Estimated by a model fitted to DFT

ML-r2SCAN+rVV10 gives Ta4AlC3(0001) on ZrB2(10-11) a work of separation of 4.3 J/m².
ML-r2SCAN+rVV10 gives a Ce(111) coating on SiO2(100) (rutile type) (remark: this method failed a lab check: a work of adhesion's change between two substrates) a work of separation of 1.3 J/m².
ML-r2SCAN+rVV10 predicts that SnSe2(0001) on monoclinic HfO2(10-1) has a work of separation of 0.4 J/m².
ML-r2SCAN+rVV10 gives CuInSe2(101) on NbFeSb(110) a work of separation of 1.6 J/m².